Neural-network predictions for real and hypothetical materials (not calculations).

Task: estimate the ML-r²SCAN+U result for Cd2MnNpO6 [R-3].
Answer: estimated E_g (direct) 0.91 eV